Does anyone have the ML-estimated modulus of elasticity of NbZrTaTiVC5 handy?
It's 424 GPa.